Surrogate-model predictions

Pm-3m FeNi3(100) on I4/mmm HfH2(112) by ML-estimated r2SCAN+rVV10 => work of separation 3.5 J/m²